RbSH (Pnma, orthorhombic), substitutional N impurity at the S site (N_{S}), under the most favorable growth conditions for the defect; ML-r2SCAN with HSE06 band edges (remark: further charges may be stable); defect formation energy of the +1 charge state for EF at the valence band edge: 1.89 eV
Y₂O₃ (Pnma, orthorhombic), substitutional Zr impurity at the Y site (Zr_{Y}), under the most favorable growth conditions for the defect; ML-r2SCAN with HSE06 band edges (remark: further charges may be stable); defect formation energy of the +1 charge state for EF at the valence band edge: -3.11 eV
CuGaTeSe (Cc, monoclinic), substitutional Ni impurity at the Cu site (Ni_{Cu}), under the most favorable growth conditions for the defect; ML-r2SCAN+rVV10 with HSE06 band edges (remark: further charges may be stable); defect formation energy of the +1 charge state for EF at the valence band edge: 0.27 eV
RuW₂Se₄ (P1̄, triclinic), interstitial H (Hᵢ), under the most favorable growth conditions for the defect; ML-r2SCAN with HSE06 band edges (remark: further charges may be stable); defect formation energy of the +1 charge state for EF at the valence band edge: 0.94 eV
Hg2Ge2AsP3 (C2), V on Ge's site, in the growth that favours it most; ML-r2SCAN with HSE06 band edges (remark: further charges may be stable); defect formation energy of the +1 charge state for EF at the valence band edge: 1.84 eV
Ir₂S₃ (Pbcn, orthorhombic), substitutional I impurity at the S site (I_{S}), under the most favorable growth conditions for the defect; ML-r2SCAN with HSE06 band edges (remark: further charges may be stable); defect formation energy of the +1 charge state for EF at the valence band edge: 2.09 eV
BaGa(BO₃)F₂ (P6₃/m, hexagonal), substitutional Cl impurity at the O site (Cl_{O}), under the most favorable growth conditions for the defect; ML-r2SCAN with HSE06 band edges (remark: further charges may be stable); defect formation energy of the +1 charge state for EF at the valence band edge: -1.11 eV
GeO₂ (P3₁21, trigonal), substitutional Sb impurity at the Ge site (Sb_{Ge}), under the most favorable growth conditions for the defect; ML-r2SCAN with HSE06 band edges (remark: further charges may be stable); defect formation energy of the +1 charge state for EF at the valence band edge: -2.20 eV